According to ML-r²SCAN, Ac$_4$SiS$_3$ (space group I4/mmm) has an electrical resistivity at 300 K of 25 μΩ·cm. According to ML-PBEsol+SOC, Lu$_8$Te (space group P$\bar{6}$2m) has an electrical resistivity at 300 K of 92 μΩ·cm. According to ML-GGA-PBEsol, MnPt$_{12}$Ga$_3$ (space group P4/mmm) has an electrical resistivity at 300 K of 32 μΩ·cm. According to ML-r²SCAN, Cs4Pd3Au3 (space group Pmmm) has an electrical resistivity at 300 K of 38 μΩ·cm. At the ML-PBEsol+SOC level, AlSn$_7$As$_{21}$P$_3$ (space group R3m) shows an electrical resistivity at 300 K of 82 μΩ·cm. At the ML-r²SCAN level, La$_2$Tb$_2$InSnGeH$_3$ (space group Amm2) shows an electrical resistivity at 300 K of 59 μΩ·cm. According to ML-r²SCAN, IrNiP$_4$ (space group R$\bar{3}$m) has an electrical resistivity at 300 K of 30 μΩ·cm. According to ML-r²SCAN, Ba$_2$MgRh (space group R3m) has an electrical resistivity at 300 K of 44 μΩ·cm. At the ML-r²SCAN level, ScPd$_2$P$_4$ (space group I4/mmm) shows an electrical resistivity at 300 K of 49 μΩ·cm. At the ML-r²SCAN level, Mn$_3$Mg$_2$Si (space group Fd$\bar{3}$m) shows an electrical resistivity at 300 K of 71 μΩ·cm. At the ML-r²SCAN level, Sc$_{17}$B$_{36}$Sb (space group R$\bar{3}$m) shows an electrical resistivity at 300 K of 17 μΩ·cm. According to ML-r²SCAN, HfPd$_6$Cu$_2$ (space group P2$_1$/m) has an electrical resistivity at 300 K of 11 μΩ·cm. At the ML-GGA-PBEsol level, Ta3V2W4 (space group P-3m1) shows an electrical resistivity at 300 K of 12 μΩ·cm. At the ML-GGA-PBEsol level, CaAlSi (space group Pnma) shows an electrical resistivity at 300 K of 31 μΩ·cm. According to ML-r²SCAN, MnAlCrMo$_5$W$_5$ (space group P4/nmm) has an electrical resistivity at 300 K of 23 μΩ·cm. According to ML-GGA-PBEsol, Zr$_6$PtSb$_2$ (space group P$\bar{6}$2m) has an electrical resistivity at 300 K of 44 μΩ·cm. According to ML-r²SCAN, Hf$_3$PaSn$_5$Ge (space group C222$_1$) has an electrical resistivity at 300 K of 24 μΩ·cm. According to ML-PBEsol+SOC, SrMo$_6$Te$_8$ (space group R$\bar{3}$) has an electrical resistivity at 300 K of 264 μΩ·cm. According to ML-PBEsol+SOC, La$_5$Sc$_3$Si$_4$Ir$_2$Rh$_3$ (space group Cmcm) has an electrical resistivity at 300 K of 155 μΩ·cm. At the ML-r²SCAN level, Pd2O (space group C2/c) shows an electrical resistivity at 300 K of 35 μΩ·cm. At the ML-PBEsol+SOC level, ordered NiAs$_{1.25}$P$_{0.75}$ (space group P4/mbm) shows an electrical resistivity at 300 K of 28 μΩ·cm. At the ML-GGA-PBEsol level, Al$_5$As$_2$ (space group P$\bar{4}$m2) shows an electrical resistivity at 300 K of 14 μΩ·cm. At the ML-r²SCAN level, Ni$_3$PtTa$_4$ (space group P4/mmm) shows an electrical resistivity at 300 K of 19 μΩ·cm. At the ML-PBEsol+SOC level, YbCoSn (space group P6$_3$mc) shows an electrical resistivity at 300 K of 76 μΩ·cm.